The numbers that follow are not calculations or measurements: all are machine-learned estimates of what the specified method would give. Some random noise has been added.

For a pair of adjacent defects in Ge (Fd-3m) comprising a single B interstitial and substitutional Se on the Ge site, the surrogate HSE06 complex binding energy (sum of the two neutral formation energies minus that of the neutral pair) is 2.28 eV.
With surrogate r2SCAN, the segregation energy (best interface site versus semiconductor bulk, negative values favour pile-up) for the Sc interstitial at the boundary between Si(001) and a film of Zr5Ge3 (Mn5Si3 type) (remark: an idealized interface) is about -3.37 eV.
With exchange and correlation described by surrogate HSE06, the defect-pair binding energy for the nearest-neighbour configuration of P substituting for Si and substitutional Cd on the Si site in β-Si3N4 (remark: all defects neutral) is 5.04 eV.
As for an extra Ti atom between lattice sites at the interface between Hf5Ga3 and Si(001) (remark: an idealized interface), the bulk-to-interface transfer energy (dopant energy at the best interface site minus that in the semiconductor) with surrogate r2SCAN comes out at -2.12 eV.
The table lists the surrogate r2SCAN work of separation (relaxed separated slabs minus the joined interface, per unit area, with the impurity on its preferred side) for the Cd(0001)/LiNbO3(11-20) (lithium niobate structure) interface after the addition of C at an areal density of 12.2 nm^-2 (remark: not checked against measurements) as 0.3 J/m².
Surrogate r2SCAN+rVV10 predicts the impurity-modified work of separation for the interface between Co(0001) and MgWO4(010) (wolframite structure) containing F at 7.3 atoms per nm² (remark: this method failed a lab check: a work of adhesion's change between two substrates) to be about 0.7 J/m².
For Cu(111) on B-ended TaB2(0001) (aluminium diboride structure) with Si at a coverage of 3/4 ML between them (remark: not checked against measurements), the relaxed film-substrate work of separation expected from surrogate r2SCAN is about 1.3 J/m2.
We consider N at a site normally held by O directly beside the Hf_Ga substitutional defect in Ga2O3, for which the surrogate HSE06 binding energy (cost of moving the two defects far apart, all species neutral) is about 2.58 eV.
At the surrogate r2SCAN level, the best-site segregation energy for the amorphous Sn0.6Zn0.4O1.6/Si(001) heterointerface hosting the Zr interstitial (remark: an idealized interface; a learned potential made the glass) is -3.5 eV.
For the segregation energy per atom (most stable interface position minus a position inside the semiconductor) of substitutional Be at the interface between amorphous Sc0.9Al0.1O1.5 and Si(001) (remark: an idealized interface; a learned potential made the glass), surrogate r2SCAN yields -0.60 eV.
In this work, the relaxed film-substrate work of separation for RuAl(110) on ReB2(11-20) (rhenium diboride structure) with Cl at 9.4 atoms per nm² between them (remark: this method has passed no lab check, and failed one on pairs that react) at the surrogate r2SCAN+rVV10 level is 0.85 J/m2.
Within surrogate HSE06, the neutral-state binding energy for zinc-blende ZnSe containing interstitial Mo and the Br-on-Se substitution as nearest neighbours comes to 0.0 eV.
The table lists the surrogate HSE06 pairing energy (isolated neutral defects minus neutral pair, positive if bound) for interstitial Co directly beside F on the O sublattice in cuprite Cu2O as 1.6 eV.
Question: For the Ir(111)/B-ended VB2(0001) (aluminium diboride structure) interface with 7.4 N atoms per square nanometre (remark: this method has passed no lab check, and failed one on pairs that react), what is the relaxed separation work (lower of the values for leaving the impurity on the film or on the substrate) in surrogate r2SCAN+rVV10? Answer: about 1.6 J/m².
The short answer is that the surrogate HSE06 pair binding strength (energy by which the neutral pair lies below its separate neutral constituents) for the H_Si substitutional defect adjacent to interstitial Ni in silicon is about 2.9 eV.
For the work of adhesion (energy per area to part the interface into relaxed surfaces, leaving the impurity where the energy is lower) of Ta(110) in contact with tetragonal zirconia-type HfO2(001) across an interface containing an amount of Cl equivalent to 0.20 ML (remark: not checked against measurements), surrogate r2SCAN yields 0.60 J/m².
Entry for a film of TiAl(101) on Hf-ended orthorhombic perovskite-type SrHfO3(101) with 1.4e15 atoms/cm² of Zr at the interface (remark: this method failed a lab check: a work of adhesion's change between two substrates): surrogate r2SCAN+rVV10 relaxed work of separation (impurity left on the energetically preferred surface) = 2.1 J/m².
The surrogate r2SCAN best-site segregation energy for a substitutional Sb atom at the plane of contact between Sc (hcp) and Si(001) (remark: an idealized interface) is -1.4 eV.
